Predictions of a model fitted to DFT for materials that may not exist:

When NaSr2BiTe (P4/nmm) is calculated with ML-r²SCAN+rVV10, the E_form is -1.33 eV atom⁻¹.
We ran an ML model of the study of adsorption in HSE06 (starting from r²SCAN's structures) on the (100) surface of AuInGa3 (P21/m) and found that its E_ads(H) from HSE06 is 0.31 eV.
We ran ML-r²SCAN+rVV10 on the (10-10) surface of LaPd3Bi3 (P63/m) and found that its specific surface energy is 0.77 J m⁻².
When Pb3O (P4/nmm) is calculated with ML-GGA-PBEsol, the bulk modulus B is 37.0 GPa.
When C on P's site in Ag3Pb2Si3P6 (I-43m) (in the growth that favours it most) is calculated with ML-r²SCAN with HSE06 band edges (remark: further charges may be stable), the formation energy ΔE_f with the Fermi level at the center of the bandgap is 1.63 eV.
When H(i) in Bi2OS2 (P4/nmm) is calculated with an ML model of the study of a defect (r²SCAN+rVV10, against HSE06's band edges) (remark: further charges may be stable), the defect formation enthalpy at mid-gap E_F under the growth conditions most favourable to the defect is 0.53 eV.
When Ag(i) in Al3Tl2Ag5S10 (Pnn2) (at the defect's most favorable μ limit) is calculated with ML-r²SCAN with HSE06 band edges (remark: further charges may be stable), the formation energy ΔE_f with the Fermi level at the center of the bandgap is 0.50 eV.
When CuTi2N3 (R-3m) is calculated with ML-r²SCAN, the predicted electronic band gap is 0.44 eV.
When bilayer SbI3 is calculated with ML-r²SCAN+rVV10 (remark: this method failed a lab check), the separation work is 0.192 J m⁻².
We ran ML-r²SCAN+rVV10 on K2BaSnS4 (I-42m) and found that its CBM effective mass is 0.55 mₑ.
We ran ML-r²SCAN on the WMn2Co3B3(201) surface (Pmma) and found that its WF is 4.68 eV.
We ran ML-r²SCAN on Ti4Ni2PRh (R3m) and found that its E_form is -0.71 eV atom⁻¹.
We ran ML-HSE on B2FeO4 (P1) and found that its optical dielectric constant is 3.03.
When Ag2In5 (I4/mmm) is calculated with ML-r²SCAN, the ħω_p is 7.77 eV.
When La4CoCu3 (Pmm2) is calculated with ML-r²SCAN, the α_V/3 at 300 K is 12.4 10⁻⁶/K.
When the (112) surface of ZnGa2As2 (Pmm2) is calculated with ML-RPBE, the H adsorption energy (RPBE) is 0.07 eV.